Compound  Space group  Functional  Result
Ta3NbCr4Cd8Se24  P212121  ML-r²SCANh  optical permittivity ε_opt 8.5
Ca2Si2TeS3  C2/m  ML-DFT-HSE06  optical permittivity ε_opt 6.63
HgNi₆O₇  P3̄m1  ML-r²SCAN+U and HSE06  optical permittivity ε_opt 5.48
PrTeBr  P4/nmm  ML-r²SCAN and r²SCAN+rVV10  optical permittivity ε_opt 8.0
CaLa3Ta3MnCl2O13  P-1  ML-r²SCAN+U and HSE06  optical permittivity ε_opt 4.06
PtSnO4  I41md  ML-DFT-r2SCAN  optical permittivity ε_opt 6.43
ZnAs₂F₁₂  P1̄  ML-DFT-HSE06  optical permittivity ε_opt 2.09
NaLiAsHO₃  Cm  ML-DFT-HSE06  optical permittivity ε_opt 2.57
alpha-LiNbWO₆  -  ML-DFT-HSE06  optical permittivity ε_opt 4.73
MgTiSi₃O₉  P1̄  ML-DFT-r2SCAN  optical dielectric constant calculated with r2SCAN 3.12
Cs₂Zn₂Mo₃O₁₂  Imm2  ML-DFT-HSE06  optical permittivity ε_opt 2.82
Rb6Ba3Pu3Cu3O19  Cc  ML-r²SCAN+U and HSE06  optical permittivity ε_opt 3.95